A machine-learned model estimated all of the following values to approximate the stated functional; they are not calculations or measurements. Some random noise has been added.

With exchange and correlation described by ML-estimated HSE06 hybrid DFT, the binding energy of the complex (energy cost of separating the pair) for neutral pair from neutral constituents for phosphorus on the selenium site complexed with zirconium on the zinc site (P(Se)–Zr(Zn)) in zinc-blende ZnSe (F4̄3m) is 3.04 eV.
The ML-estimated r2SCAN meta-GGA number for the work of separation (relaxed, with the impurity staying on whichever surface gives the lower energy) of a layer of Co(0001) on a substrate of Ta2O5(100) with an amount of B equivalent to 2/3 ML sandwiched between them (remark: not checked against measurements) is 1.0 J/m^2.
Question: For Te on the Si sublattice where Zn meets Si(111) (remark: an idealized interface), what is the segregation energy in ML-estimated r2SCAN meta-GGA? Answer: -2.1 eV.
In the case of the C-on-Si substitution at the interface between alpha-FeSi2 and Si(100) (remark: an idealized interface), the energy of segregation (dopant at the optimal interface site minus dopant in the semiconductor) from ML-estimated r2SCAN meta-GGA is 1.0 eV.
Question: For one Bi atom in place of a host Si atom at the boundary between SiGe(100) and a film of CoSi2 (fluorite type) (remark: an idealized interface), what is the interface segregation energy (referenced to the dopant inside the semiconductor, negative if the best interface site attracts it) in ML-estimated r2SCAN meta-GGA? Answer: -1.24 eV.
[ML-estimated HSE06 hybrid DFT] The total association energy (energy released when the vacancy and all dopants come together, all species neutral) for a dopant-vacancy complex of composition Sn2Te2V in diamond-cubic Ge (Fd-3m, No. 227) is 6.04 eV.
The ML-estimated HSE06 hybrid DFT prediction for the pairing energy for neutral pair from neutral constituents (positive means attraction) of Mo on Zn's site next to Sb on Te's site in ZnTe (F-43m) is 2.5 eV.
Our ML-estimated r2SCAN meta-GGA estimate of the dopant segregation energy for the Ti_i defect at the boundary between Ge(110) and a film of Cu (remark: an idealized interface) is -1.6 eV.
Going by ML-estimated HSE06 hybrid DFT, the total vacancy-dopant binding energy for a monovacancy with one Bi and two Mg substituted in its first shell in silicon-I (remark: all defects neutral) should be 5.95 eV.
We consider the F-W pair (F_Ge–W_Ge) in diamond-cubic germanium (Fd-3m), for which the ML-estimated HSE06 hybrid DFT complex binding energy for neutral defects (positive = bound) is 1.7 eV.
If you need the neutral-pair binding energy (positive when the pair is more stable than its separate neutral parts) for a defect pair in ML WSe2 with Pt substituting for W next to the Si-on-W substitution, ML-estimated HSE06 hybrid DFT gives 1.16 eV.
Modelling Liᵢ–Ba(B) in cubic BAs (F4̄3m, no. 216) with ML-estimated HSE06 hybrid DFT, one finds that the binding energy (positive if they attract) (between neutral defects) is 1.80 eV.
Density functional theory with ML-estimated r²SCAN+rVV10 puts the relaxed adhesion energy (work per area to split the interface, minimized over which surface keeps the impurity) for Au(001) deposited over F at an areal density of 9.1 nm^-2 on NaCl(110) (remark: this method failed a lab check: a work of adhesion's change between two substrates) at 0.98 J/m^2.
We consider N on Si's site next to interstitial S in diamond cubic Si (Fd-3m), for which the ML-estimated HSE06 hybrid DFT Eb (> 0 is attractive) for neutral pair from neutral constituents is 2.48 eV.
